{"compound": "AlZn2", "space_group": "P-3m1", "method": "ML-DFT-r2SCAN", "plasma frequency [eV]": 9.91}
{"compound": "NaGeN", "space_group": "Pnma", "method": "ML-DFT-r2SCAN", "electronic permittivity by r2SCAN": 5.77}
{"compound": "Ca2Ac2Sn4NCl15", "space_group": "P42/mnm", "method": "ML-r2SCAN+rVV10", "mean electron mass [m_e]": 1.33}
{"compound": "NiSb/GaN(10-10)", "method": "ML-r2SCAN with HSE06 band edges", "remark": "this method failed a lab check", "electron barrier [eV]": 1.17}
{"compound": "IrHfGe2", "space_group": "P4/mmm", "method": "ML-DFT-PBEsol", "bulk modulus [GPa]": 173}
{"compound": "CoBi on amorphous HfO2", "method": "ML-DFT-r2SCAN", "remark": "a learned potential made the glass", "unrelaxed work of separation [J/m²]": 0.12}
{"compound": "Al3Sr3Ge2SbO14", "space_group": "P321", "system": "Si replacing Sb, at the defect's most favorable μ limit", "method": "ML-r2SCAN with HSE06 band edges", "remark": "further charges may be stable", "formation energy with Fermi level in mid gap [eV]": 1.62}
{"compound": "Ta2Se contact to single-layer InSe", "method": "ML-r2SCAN+rVV10", "unrelaxed work of separation [J/m²]": 0.30}
{"compound": "Al2Ag2Se3S", "space_group": "C2", "system": "Mg replacing Al", "method": "ML-DFT-HSE06", "remark": "further charges may be stable", "transition level above valence band (0/-1) [eV]": 0.15}
{"compound": "Ga2Li5Ba", "space_group": "Immm", "method": "ML-DFT-r2SCAN", "shear modulus [GPa]": 11.9}
{"compound": "crystalline V3MoN4/a-HfSiO4", "method": "ML-DFT-r2SCAN", "remark": "a learned potential made the glass; this method failed a lab check", "effective work function [eV]": 4.26}
{"compound": "CdIn2HfO6", "space_group": "R3", "method": "ML-DFT-HSE06", "electronic permittivity": 4.14}